Estimates, from a fitted model

Key facts about AlN0.94Sb0.06
• ML-estimated C_11: 320 GPa

The ML-estimated C11 of Rb2AgBiCl6, for what it's worth, is 42 GPa.